Calculated results with some random noise added

Formula & Space group & System & Theory & Remark & Charge-state transition level (6−/8−) referenced to the VBM [eV] \\
\hline
HfO2 & Pca21 & Sc on Hf's site next to Ta on Hf's site & approximate HSE06 hybrid DFT & some electrons of Sc_Hf–Ta_Hf(-6) may be the host's own; Sc_Hf–Ta_Hf(-6) may not be converged; some electrons of Sc_Hf–Ta_Hf(-8) may be the host's own; Sc_Hf–Ta_Hf(-8) may not be converged & 5.64 \\